{"compound": "DyNO₄", "space_group": "Cmc2₁", "method": "ML-DFT (r2SCAN)", "electron effective mass for density of states calculations [mₑ]": 4}
{"compound": "Ag2AlSnSe4", "space_group": "I-4", "method": "ML-r²SCAN+rVV10", "solar absorptance at zero transmittance [%]": 76}
{"compound": "Pt3ZnB", "space_group": "R-3m", "method": "ML-DFT (r2SCAN)", "Im ε_inter at ħω = 0.5 eV": 39}
{"compound": "CSr5Ir2", "space_group": "Immm", "method": "ML-DFT (r2SCAN)", "universal anisotropy": 1.7}